ScCr$_2$Pb (Cmcm, #63) by ML-r2SCAN => shear modulus 37.6 GPa
Tb$_4$In$_2$Ge$_3$Bi (P$\bar{3}$1m, #162) by ML-r²SCAN+rVV10 => shear modulus 37.3 GPa
Ta$_3$Ti$_{13}$In$_3$Re$_4$Si$_{15}$ (Imm2, #44) by ML-r2SCAN => shear modulus 106 GPa
Ta$_2$Mo$_2$O$_{11}$ (Cm, #8) by ML-r2SCAN => shear modulus 46.9 GPa
WRu$_4$Ga$_3$ (R$\bar{3}$m, #166) by ML-r2SCAN => shear modulus 110 GPa
Ba3Sr2La3Ag (P2/m) by ML-r2SCAN => shear modulus 7.8 GPa
Ag2GeS3 (C2/c) by ML-r²SCAN+rVV10 => shear modulus 13.6 GPa
CuFe(SeO$_3$)$_2$ (P2$_1$/c, #14) by ML-r2SCAN => shear modulus 30.3 GPa
Hf3Ge (Pm-3n) by ML-r2SCAN => shear modulus 53 GPa
Cu$_4$YAl$_5$ (Cmmm, #65) by ML-r2SCAN => shear modulus 69 GPa
Dy$_6$YSc$_4$UGa$_6$O$_{28}$ (Pmm2, #25) by ML-r2SCAN => shear modulus 91 GPa
Al$_3$Co$_9$Cu$_3$B$_8$Pd (Pm, #6) by ML-r2SCAN => shear modulus 117 GPa
Na4Ag8Sn3P (Pm-3m) by ML-r2SCAN => shear modulus 19.9 GPa
NbMnFeAl (F-43m) by ML-r2SCAN => shear modulus 61 GPa
BaLi$_2$AcMg$_4$Pt$_3$ (Pm$\bar{3}$m, #221) by ML-r2SCAN => shear modulus 22.7 GPa
Y$_2$Pd$_5$In (I4mm, #107) by ML-PBEsol => shear modulus 40.8 GPa